ML-DFT-r2SCAN predicts that IrMgO₆Sr₃ (R3̄c) has a ΘD from the first moment of the phonon DOS of 566 K. ML-r²SCAN+U gives O₅PdTe₂ (Pbcn) a ΘD from the first moment of the phonon DOS of 628 K.